# Approximate values from a learned model for materials that may not exist (not simulated directly)

With ML-HSE06, we obtain for Ti$_6$Pr$_7$PO$_{24}$ (space group R3, #146) a formation energy of -3.30 eV per atom.